Estimated by a model fitted to DFT

Formula	Symmetry	System	Functional	Result
wurtzite GaN	-	complex of potassium on the gallium site and interstitial chlorine	estimated HSE06	neutral-state association energy 2.75 eV
monoclinic HfO2	P21/c	K on Hf's site next to interstitial Ni	ML-estimated HSE06	binding energy of the +2 complex 1.23 eV
rutile SnO2	P42/mnm	complex of substitutional In on the Sn site and Sr at a site normally held by Sn at nearest-neighbour separation	ML-predicted HSE06	Fermi-level-dependent binding energy at the valence band's top 0.57 eV
zinc-blende InP	-	Ge on In's site next to P on In's site	estimated HSE06	neutral complex dissociation energy 0.2 eV